Calculated results with some random noise added

TiO2, Ge_Ti + V_Ti complex in the -4 charge state, rutile by approximate r2SCAN -> long-range migration barrier (along [0 0 1]) 1.94 eV
hafnon (HfSiO4), nearest-neighbor pair of a Si atom occupying a Hf site and B replacing a Si atom by approximate HSE06 -> binding energy, neutral complex from neutral partners 1.64 eV
h-BN in P63/mmc, Si on B's site next to a vacancy of N by approximate HSE06 (remark: Si_B–v_N(0) has rearranged away from the named sites) -> transition level for +1/0 relative to the VBM 2.06 eV
GeO2 in P42/mnm, mobile interstitial Hf in charge state +2, rutile by approximate HSE06 (remark: At the lowest form or the saddle a carrier is only weakly bound, and spreads over much of the supercell) -> energy barrier for diffusion (excluding formation) (within the (0 0 1) plane) 3.36 eV
wurtzite GaN in P63mc, In on Ga's site next to a vacancy of N by approximate HSE06 -> location of ε(+3/+2) above the valence band edge 0.19 eV
α-quartz SiO2, P_Si substitutional defect paired with N at a site normally held by O at nearest-neighbour distance by approximate HSE06 (remark: the host may rearrange around N_O–P_Si(-2)) -> ε(0/-2) referenced to the valence band edge 7.43 eV
2H-WSe2, P on Se's site next to a vacancy of W by approximate HSE06 (remark: P_Se–v_W can rearrange into a lower defect) -> fixed-charge binding energy (q = -1) 0.4 eV
rock-salt MgO, Sc replacing a Mg atom beside Sc replacing a Mg atom by approximate HSE06 -> defect-pair binding energy for Sc_Mg(0) + Sc_Mg(+1) → Sc_Mg–Sc_Mg(+1) 0.6 eV
β-Ga2O3, F at a site normally held by O immediately neighbouring substitutional N on the O site by approximate HSE06 (remark: F_O–N_O(+4) may not be converged) -> binding energy with the Fermi level at the host's own trapped hole's level -2.1 eV
Hf0.5Zr0.5O2 in hafnia's polar orthorhombic form, with Hf and Zr in alternate (001) planes, Y substituting for Hf immediately neighbouring Sr substituting for Hf by approximate HSE06 (remark: the host may rearrange around Sr_Hf–Y_Hf(+1)) -> +1/0 thermodynamic level (from VBM) 0.35 eV
rutile SnO2 in P42/mnm, In on Sn's site next to N on O's site by approximate HSE06 -> neutral complex dissociation energy 1.19 eV
CuAu-I ordered InGaAs2 in P-4m2, Te on As's site next to Te on As's site, an ordered alloy by approximate HSE06 -> pair binding energy for a Fermi level at the conduction band's bottom -0.3 eV
beta-Si3N4 in P63/m, Si on the N sublattice and a vacant N site on neighbouring sites by approximate HSE06 -> neutral complex dissociation energy 3.4 eV
monoclinic ZrO2 in P21/c, substitutional Sr on the Zr site as a nearest neighbour of one C atom in place of a host O atom by approximate HSE06 -> ε(-1/-2) − E_V 3.03 eV
diamond cubic Si in Fd-3m, Al_Si-Ga_Si complex by approximate HSE06 -> binding energy (positive if they attract) (Al_Si(-1) + Ga_Si(-1) → Al_Si–Ga_Si(-2)) -0.41 eV
NiSi2, B_Si + V_Si complex, fluorite-type by approximate r2SCAN -> migration barrier (in all three dimensions) 2.04 eV
zinc-blende InP, S in place of one P atom paired with Sn in place of one In atom by approximate HSE06 -> reaction energy gain for S_P(+1) + Sn_In(+1) → S_P–Sn_In(+2) -0.29 eV
monoclinic HfO2, S on O's site next to interstitial Cu by approximate HSE06 (remark: a level of S_O–Cu_i may be missing) -> binding energy (positive if they attract) (S_O(0) + Cu_i(+1) → S_O–Cu_i(+1)) 0.75 eV
4H-SiC in P63mc, Be_Si-Ge_Si pair by approximate HSE06 -> E_B (neutral) -0.13 eV
InGaZnO4, mobile interstitial Ar in charge state 0, ordered crystalline by approximate HSE06 -> migration energy (along [0 1 0]) 0.94 eV
bulk 2H-WS2, N on S's site next to N on S's site by approximate HSE06 (remark: N_S–N_S(-1) has its parts in two layers; N_S–N_S(-2) has its parts in two layers) -> -1/-2 ionization level above the VBM 0.88 eV
fcc Ir, vacancy-assisted Si on Ir sites (with V_Ir) by approximate r2SCAN -> migration energy (in all three dimensions) 2.11 eV
CdTe, mobile interstitial Pd in the 0 charge state, zinc-blende by approximate r2SCAN -> migration energy (in all three dimensions) 0.15 eV
wurtzite ZnO in P63mc, S_O-Si_Zn pair by approximate HSE06 -> neutral complex dissociation energy -0.28 eV